- Ta2ZnSnF16 [P21]: ML-r2SCAN ε(0) 6.05
- Nb(TaO3)(O2) [Cc]: ML-r2SCAN ε(0) 39.4
- BaFeP2O7 [P21/c, #14]: ML-r²SCAN+U, with HSE06's ε∞ ε(0) 8.2
- TbSnO3Br [P-1]: ML-r²SCANh ε(0) 10.5
- Gd2Te5O13 [P-1]: ML-r²SCAN and r²SCAN+rVV10 ε(0) 19.0
- SrLa2B10O19 [C2]: ML-r2SCAN ε(0) 8.3
- K2ZnGeO4 [Pc, #7]: ML-r2SCAN ε(0) 7.4
- GaRhS3 [Pmma]: ML-r2SCAN ε(0) 10.1
- LiFeGe2O6 [P3, #143]: ML-r²SCAN+U and HSE06 ε(0) 10.4
- Ge2Sb2S6 [P4bm, #100]: ML-r²SCAN and r²SCAN+rVV10 ε(0) 19.4
- Sr3Sc3Ge2SbO14 [P21/c, #14]: ML-r2SCAN ε(0) 13.9
- barium platinate [P63mc, #186]: ML-r2SCAN ε(0) 13.2
- Ag2Ce12O25 [P1]: ML-HSE06 ε(0) 25.6
- Ag3PTe4 [Pmn21, #31]: ML-r²SCAN and r²SCAN+rVV10 ε(0) 13.6
- BaCaGe [Pnma, #62]: ML-r2SCAN ε(0) 29.7
- NaMgGaS3 [P4bm, #100]: ML-r²SCAN and r²SCAN+rVV10 ε(0) 7.6